Machine-learning estimates, not calculations

4H-SiC in P63mc, diffusion of interstitial Ni, q = +2 by ML-r2SCAN meta-GGA -> migration barrier 2.22 eV
polar orthorhombic HfO2 in Pca21, vacancy-assisted diffusion of substitutional Cu on Hf sites, q = -6 by ML-HSE06 hybrid DFT -> migration barrier 2.38 eV
rhombohedral YOF in R-3m, diffusion of interstitial Ca, q = +2 by ML-HSE06 hybrid DFT -> migration barrier 1.9 eV
garnet Y3Al5O12 in Ia-3d, diffusion of interstitial Fe, q = +1 by ML-estimated r2SCAN meta-GGA -> migration barrier 0.43 eV